Machine-learning estimates (not calculations)

Calculations on tetragonal BaGeMg [P4/nmm] with ML-DFT-HSE06 yield an estimated band gap of 0.00 eV.
With ML-DFT-r2SCAN, we obtain for PtTa on hafnium oxide (remark: a learned potential made the glass; this method failed a lab check) an effective work function of 4.03 eV.
Calculations on a monoclinic Ga2S3(100) slab [P21/c] with ML-DFT-PBEsol yield an ionization potential of 6.55 eV.
Calculations on the a-SiO2/a-HfO2 heterostructure with a ternary oxide interlayer of 75 cation% Zr and 25 cation% Yb with ML-DFT-r2SCAN (remark: a learned potential made the glass; this method failed a lab check; the HfO2 is largely crystalline) yield a threshold shift of -0.101 V.
With ML-DFT-r2SCAN, we obtain for a cubic AlF6Y(100) slab [Fm-3m] a surface energy of 0.70 J/m2.
Calculations on the antimony(01-12)/1L tin monoxide contact with ML-r2SCAN+rVV10 yield a unrelaxed work of separation of 0.30 J/m².
Calculations on amorphous As25Ge20Sb7Se48 with ML-r2SCAN+rVV10 (remark: a learned potential made the glass) yield a Young's modulus of 20.8 GPa.
With ML-DFT-r2SCAN, we obtain for an orthorhombic Rh5Sr6(100) slab [Pnnm] a work function of 2.54 eV.